Machine-learning estimates for known or invented materials (not simulated directly)

We ran ML-r²SCAN on the (210) surface plane of Cd$_2$GeO$_4$ (cadmium orthogermanate) (No. 62) and found that its ionization potential (IP) is 6.81 eV.
When the (01$\bar{1}$2) surface plane of NdInB$_2$N$_4$ (No. 155) is calculated with ML-r²SCAN (remark: 4f levels left out), the ionization potential (IP) is 3.93 eV.
We ran ML-r²SCAN+rVV10 on the (001) surface plane of ScAlP$_2$ (No. 25) and found that its ionization potential (IP) is 5.52 eV.
When the (103) surface plane of NaBrO4 (Pnma) is calculated with ML-r²SCAN, the ionization potential (IP) is 8.21 eV.
When the (100) surface plane of ordered Cs$_{0.5}$Li$_{0.5}$Br (No. 129) is calculated with ML-r²SCAN+rVV10, the ionization potential (IP) is 6.12 eV.
We ran ML-r²SCAN+U on the (100) surface plane of Ti$_2$Be$_6$GeO$_{12}$ (No. 36) and found that its ionization potential (IP) is 7.59 eV.
We ran ML-r²SCAN on the (12$\bar{3}$2) surface plane of CdAl$_4$As$_4$Se (No. 160) and found that its ionization potential (IP) is 5.64 eV.
We ran ML-r²SCAN on the (01$\bar{1}$2) surface plane of PtGeF$_6$ (No. 148) and found that its ionization potential (IP) is 8.29 eV.